Estimates for ideal, clean interfaces

| Compound | Theory | Remark | Interface separation energy [J/m2] |
|---|---|---|---|
| tetragonal Pd4S(001)/orthorhombic Rh2O3(100) interface | ML-estimated r²SCAN+rVV10 | this method failed a lab check: work of separation | 2.54 |
| hexagonal Pd2Si(10-10)/cubic AcH2(111) interface | ML-estimated r²SCAN+rVV10 | - | 2.41 |